crystal  theory  remark  E_form [eV atom⁻¹]
amorphous Al–Zr–Hf–O (20.2 at.% Al, 11 at.% Zr, 5.5 at.% Hf and 63.3 at.% O)  ML-r2SCAN+rVV10  a learned potential made the glass  -3.45
amorphous Hf–Si–O–N (28.7 at.% Hf, 11.7 at.% Si, 16.7 at.% O and 42.9 at.% N)  ML-r2SCAN+rVV10  a learned potential made the glass  -2.06
amorphous Al–Si–Ti–O (22.6 at.% Al, 13.4 at.% Si, 1.1 at.% Ti and 62.9 at.% O)  ML-r2SCAN+rVV10  a learned potential made the glass  -3.09
amorphous InNiTeSe (atomic ratio In:Ni:Te:Se = 28:8:36:28)  ML-r2SCAN+rVV10  a learned potential made the glass  -0.35
amorphous GeAsSb (atomic ratio Ge:As:Sb = 24:45:31)  ML-r2SCAN+rVV10  a learned potential made the glass  0.11
amorphous Hf–Zr–Ta–Si–O (17.91 at.% Hf, 13.6 at.% Zr, 1 at.% Ta, 0.66 at.% Si and 66.83 at.% O)  ML-r2SCAN+rVV10  a learned potential made the glass  -3.66
amorphous Zr–Pb–La–O (19.8 at.% Zr, 18.3 at.% Pb, 1.6 at.% La and 60.3 at.% O)  ML-r2SCAN+rVV10  a learned potential made the glass  -2.73
amorphous Hf75Cu25 oxide  ML-r2SCAN+rVV10  a learned potential made the glass  -3.29
amorphous Zn–B–Al–O (20.8 at.% Zn, 11.5 at.% B, 11.9 at.% Al and 55.8 at.% O)  ML-r2SCAN+rVV10  a learned potential made the glass  -2.33
amorphous SbTeSe (atomic ratio Sb:Te:Se = 22:68:10)  ML-r2SCAN+rVV10  a learned potential made the glass  0.03
amorphous W–Al–Si–O (12.4 at.% W, 10.9 at.% Al, 7.8 at.% Si and 69 at.% O)  ML-r2SCAN+rVV10  a learned potential made the glass  -2.64
amorphous Mg37.6Sn8.3O54.1  ML-r2SCAN+rVV10  a learned potential made the glass  -2.58